formula  space group  system  method  remark  result
rhombohedral Zr₃O(112̄3)/cubic La₂O₃(110) stack  -  -  ML-r2SCAN+rVV10 with HSE06 band edges  this method failed a lab check  ΦBn 0.81 eV
NaCl·H₂O  Cmcm  sodium interstitial migration, ion charge: 1, path: the easiest  ML-HSE06 on a learned potential's paths  -  diffusion barrier 0.28 eV
CsNaS  P4/nmm  -  ML-r2SCAN+rVV10  -  estimated bandgap energy 3.05 eV
NaHgVS₄ (sodium mercury vanadium sulfide)  Cmcm  -  ML-DFT (r2SCAN)  -  bulk modulus B0 27.4 GPa
TlCrVF₆ (thallium chromium vanadium fluoride)  P3̄1c  -  ML-r2SCAN+U+rVV10  -  effective mass (holes) 22.3 m_e
HfO₂ (hafnium oxide)  R3̄m  Br_O center  ML-hybrid DFT (HSE06)  further charges may be stable  (0/+1) level relative to the valence band maximum 5.13 eV
NaTl₄Nb₃O₁₄ (sodium thallium niobium oxide)  Cc  -  ML-hybrid DFT (HSE06)  -  ε_inf 5.53
CuTa₃O₈ (copper tantalum oxide)  P2₁/c  -  ML-hybrid DFT (HSE06)  -  ε_inf 5.30
Sr₂TiO₄(001) (K2NiF4 structure) covered by Sn(100)  -  -  ML-r2SCAN+rVV10  this method failed a lab check  ideal work of separation (W_sep) 0.73 J/m^2
CdZn3Te4  I41/acd  -  ML-DFT (r2SCAN)  -  estimated bandgap energy 1.61 eV
tetragonal PbF₄(001)/tetragonal BaHfN₂(001) heterostructure  -  -  ML-r2SCAN+rVV10 with HSE06 band edges  -  VBO (film relative to the substrate) -3.31 eV
amorphous Fe₅₁Zr₂₀W₁₅Ni₁₄  -  -  ML-DFT (r2SCAN)  a learned potential made the glass; the modulus is about 15% above a fully relaxed glass's  elastic modulus 124 GPa
B₂AsP  I4̄2d  -  ML-hybrid DFT (HSE06)  -  ε_inf 8.7
MgBe2As2  P-3m1  interstitial As  ML-hybrid DFT (HSE06)  further charges may be stable  (-1/0) level relative to the valence band maximum 0.59 eV
Ba₂Nb₂O₅N  Pmma  -  ML-DFT (r2SCAN)  -  E_form -2.83 eV per atom
Y₂BiRuO₆ (yttrium bismuth ruthenium oxide)  P2₁/c  -  ML-hybrid DFT (HSE06)  -  estimated bandgap energy 1.97 eV
La₄ScAg₃ intermetallic  Pmmm  -  ML-DFT (r2SCAN)  -  shear modulus μ 16.9 GPa
amorphous Ta₇₂H₂₈ (density 2.340 g/cm³)  -  -  ML-r2SCAN+rVV10  a learned potential made the glass  elastic modulus 184 GPa
LaScO₃/SrHfO₃ heterostructure (substrate: LaSc₀.₂₅In₀.₇₅O₃(001))  -  -  an ML model of a dielectric-dependent hybrid + SOC  this method failed a lab check  CBO (second layer relative to the first layer) -0.25 eV
CaB2Cl8  C2/m  -  ML-r2SCAN+U+rVV10  -  CBM effective mass 1.60 m_e
Ca6SbAs2P  P21/c  -  ML-hybrid DFT (HSE06)  -  estimated bandgap energy 1.69 eV
Ca₄BiO(PO₄)₃  P2₁/m  Vac_P[0] center, phosphorus-rich environment  ML-DFT (r2SCAN)  -  E_form 12.53 eV
U₃ScSb₅ (uranium scandium antimonide)  P6₃/mcm  (101̄0) surface plane  ML-DFT (r2SCAN)  -  surface energy per unit area 0.77 J/m^2
K₂MgO₂ (potassium magnesium oxide)  Ibam  -  ML-DFT (r2SCAN)  -  CBM effective mass 0.42 m_e